At the ML-r2SCAN meta-GGA level, Al3B (P-3) shows an interband imaginary permittivity ε″ at 1.5 eV of 49. According to ML-r2SCAN meta-GGA, ScZr3Sn2 (P-4m2) has a reflectance R(λ_dip) of 43 %. At the ML-r2SCAN meta-GGA level, CaSF6 (Fm-3m) shows a crystal binding energy relative to isolated atoms of 3.9 eV/atom. At the ML-r2SCAN meta-GGA level, Bi6Mg23S (Fm-3m) shows a light transmittance τv of a 10 nm layer of 16 %. At the ML-r2SCAN+U level, the NiO18Ru6Sr5 (02-21) surface (R3) (from the bulk band edges) shows an EA of 3.9 eV. At the ML-r2SCAN meta-GGA level, InSr2Zn5 (Cmcm) shows a figure of merit ρ0λ of 20 ×10⁻¹⁶ Ω m². According to ML-r2SCAN with HSE06's shift, amorphous (TeO2)0.448(Ga2O3)0.149(SiO2)0.241(SnO2)0.161 (remark: a learned potential made the glass; this method failed a lab check) has a n(633 nm) of 1.91. At the ML-r2SCAN meta-GGA level, Lu2O5Sr2 (P21/m) (temp. 300 K) shows a polycrystalline lattice thermal conductivity (100 nm grain size) of 3.2 W/(m K).